Rough figures, taken from calculations and perturbed at random.

Approximate DFT-HSE06 puts the charge-state transition level (+1/0) under the CBM for Fe_i in diamond cubic Si at 0.6 eV.
Method: approximate DFT-HSE06; property: pair binding energy (isolated defects minus complex) for neutral defects; structure: the F_O-Y_Hf complex in monoclinic HfO2 (P21/c); value: 5.49 eV.
Q: What is the approximate DFT-HSE06 pair binding energy (isolated defects minus complex) for p-type limit, EF = Ev for the P_Si-Sn_Si complex in alpha-quartz SiO2 (P3221)? A: 0.2 eV.
The approximate DFT-r2SCAN number for the lowest energy found at a separation of 3.82 Å relative to the nearest-neighbor pair (charge state -2) of N on O's site next to N on O's site in rutile GeO2 (P42/mnm) is about 0.35 eV.
Method: approximate PBE0; property: pair binding energy (isolated defects minus complex) for (F_O–Mg_Al)[0] formed from F_O[+1] + Mg_Al[-1]; structure: the F_O-Mg_Al complex in θ-Al2O3 (C2/m); value: about 0.50 eV.
For the electron Schottky barrier shift ΔφBn for the P-doped a-Co0.50Si0.50/Si contact (sample 1, dopant on Si site 1 in plane 5, with 4 Si neighbors), the approximate r2SCAN (Ansatz, unrelaxed) value is about -0.78 eV.
For an interstitial O atom at the GaP-on-Si(001) interface (1.69 x 10^14 cm^-2), the E_seg (relative to bulk GaP) expected from approximate DFT-HSE06 is about -1.56 eV.
In the case of C on O's site next to Ca on Zr's site in monoclinic ZrO2 (P21/c) (remark: the host may rearrange around C_O–Ca_Zr(+2)), the metastable charge-state transition level (+3/+2) referenced to the VBM from approximate DFT-r2SCAN is about 1.4 eV.
Approximate r2SCAN+rVV10 with HSE06 band edges puts the Ev(bottom layer) - Ev(top layer) for a vertical MoTeSe/MoSe2 heterostructure of monolayers (remark: this method failed a lab check: barrier for holes) at about 0.05 eV.
